Estimated by a model fitted to DFT

ML-predicted r²SCAN+rVV10 predicts that trigonal ZrTe2(0001) grown on hcp Er(10-10) has a work of separation of 1.88 J/m².
ML-predicted r²SCAN+rVV10 predicts that Fd-3m HfMo2(100) on Pnma Ni2Ge(100) has a work of separation of 4.37 J/m².
ML-predicted r²SCAN+rVV10 gives CsCl-type TbZn(110) grown on rhombohedral Ni3C(01-12) a work of separation of 3.7 J/m².
ML-predicted r²SCAN+rVV10 predicts that monoclinic CuAl(001) grown on tetragonal TiAl3(001) has a work of separation of 3.12 J/m².
ML-predicted r²SCAN+rVV10 gives trigonal PtSe2(0001) grown on tetragonal Hf2Ge(101) a work of separation of 1.54 J/m².
ML-predicted r²SCAN+rVV10 predicts that rock-salt ThP(100) grown on cubic TiW(100) [bcc (100)] has a work of separation of 2.48 J/m².
ML-predicted r²SCAN+rVV10 predicts that cubic YIr2(100) grown on fcc Pd(110) has a work of separation of 4.34 J/m².
ML-predicted r²SCAN+rVV10 gives orthorhombic GeS(100) grown on tetragonal ZrO2(101) a work of separation of 0.55 J/m².
ML-predicted r²SCAN+rVV10 gives rock-salt ErAs(100) grown on rhombohedral CaCO3(10-14) (remark: this method failed a lab check: work of separation) a work of separation of 0.68 J/m².
ML-predicted r²SCAN+rVV10 gives orthorhombic ScSi(111) grown on tetragonal GeO2(110) (remark: this method failed a lab check: work of separation) a work of separation of 1.6 J/m².
ML-predicted r²SCAN+rVV10 gives cubic LaPt2(111) grown on hexagonal HfB2(10-11) a work of separation of 3.02 J/m².
ML-predicted r²SCAN+rVV10 predicts that orthorhombic V3B4(112) grown on tetragonal Ti5Si4(100) has a work of separation of 3.93 J/m².
ML-predicted r²SCAN+rVV10 gives Fm-3m Ca(110) on P41212 Ti5Si4(001) a work of separation of 2.1 J/m².
ML-predicted r²SCAN+rVV10 gives cubic La(111) grown on rhombohedral BaTiF6(11-20) (remark: this method failed a lab check: work of separation) a work of separation of 1.16 J/m².
ML-predicted r²SCAN+rVV10 gives α-V3S(101) grown on hexagonal Cd(0001) a work of separation of 1.85 J/m².
ML-predicted r²SCAN+rVV10 gives fcc Ni(110) grown on cubic GeTe(100) (remark: this method failed a lab check: work of separation) a work of separation of 2.61 J/m².